Surrogate-model predictions

aluminium nitride, nearest-neighbor As_Al–C_Al pair by surrogate hybrid DFT (HSE06) (remark: shallow levels aren't counted) => E(−/3−) - E_VBM 4.88 eV
zinc-blende GaP (F-43m), Fe on Ga's site next to interstitial Na by ML-predicted hybrid DFT (HSE06) (remark: shallow levels aren't counted) => E(+/0) - E_VBM 0.4 eV
HfSiO4 (I41/amd), Re on Si's site next to Si on Hf's site by ML-estimated hybrid DFT (HSE06) (remark: shallow levels aren't counted) => E(2+/+) - E_VBM 2.73 eV
gallium(III) nitride, nearest-neighbor Si_N–Be_i pair by ML-predicted hybrid DFT (HSE06) (remark: shallow levels aren't counted) => E(3+/2+) - E_VBM 0.31 eV
beta-trisilicon tetranitride, nearest-neighbor In_Si–Si_N pair by surrogate hybrid DFT (HSE06) (remark: shallow levels aren't counted) => E(2+/+) - E_VBM 1.57 eV
monoclinic ZrO2 (P21/c), Sb on Zr's site next to Ta on Zr's site by ML-predicted hybrid DFT (HSE06) (remark: shallow levels aren't counted) => E(0/−) - E_VBM 4.74 eV
alpha-quartz SiO2 (P3221), interstitial Cu next to interstitial O by ML-estimated hybrid DFT (HSE06) (remark: shallow levels aren't counted) => E(+/0) - E_VBM 2.85 eV
α-aluminium oxide, nearest-neighbor Ge_Al–C_i pair by ML-hybrid DFT (HSE06) (remark: shallow levels aren't counted) => E(2−/3−) - E_VBM 6.37 eV
HfO2 (Pca21), Be on Hf's site next to a vacancy of O by surrogate hybrid DFT (HSE06) (remark: shallow levels aren't counted) => E(2−/4−) - E_VBM 5.72 eV
2H-molybdenum(IV) sulfide, nearest-neighbor Nb_Mo–Re_Mo pair by ML-estimated hybrid DFT (HSE06) (remark: shallow levels aren't counted) => E(0/−) - E_VBM 1.42 eV
gallium(III) antimonide, nearest-neighbor In_Ga–Ga_i pair by estimated hybrid DFT (HSE06) (remark: shallow levels aren't counted) => E(3+/+) - E_VBM 0.06 eV
zinc-blende Si0.5Ge0.5, nearest-neighbor F_i–Ni_i pair, chemically ordered alloy by ML-hybrid DFT (HSE06) (remark: shallow levels aren't counted) => E(+/0) - E_VBM 0.37 eV